Estimates, from a fitted model

For each compound: ML-estimated elastic constant C13 [GPa]; ML-estimated Debye temperature Θ_D [K]; ML-estimated hardness [GPa]; ML-estimated incompressibility [GPa]; ML-estimated atomic volume [Å^3]
Y₀.₃Al₀.₇N: 107, 655, 16, 158, 11.9
F₂ (#194): 2.27, 156, 0.53, 3.87, 15.1
MgBrF: 18.2, 312, 1.6, 39.6, 18.7
lead manganite: 62, 327, 5.1, 91, 12.1
CeMg2: 21.1, 244, 1.8, 37.7, 28
Sc₂.₈Sn₁.₂ (#194): 35.3, 328, 3.8, 73, 23
Y₀.₉₈Sb₀.₀₂VO₄: 81, 474, 6.7, 133, 13.3
NbSi₂Ru₂: 151, 385, 11, 224, 14.0